Surrogate-model predictions

P63/mmc Os(10-11) on P42/mnm IrO2(100); surrogate r2SCAN+rVV10; ideal work of separation (W_sep) 3.8 J m-2